Properties predicted by machine learning for possibly hypothetical materials (not calculations)

Crystal	Theory	Remark	Barrier height for electrons going from Al0.8125Ga0.1875N to Mg0.375Zn0.625O [eV]
Al0.8125Ga0.1875N/Mg0.375Zn0.625O heterostructure, (0001) orientation, at the in-plane lattice constant of Al0.75Ga0.25N	ML-HSE06 + SOC	this method failed a lab check	-0.96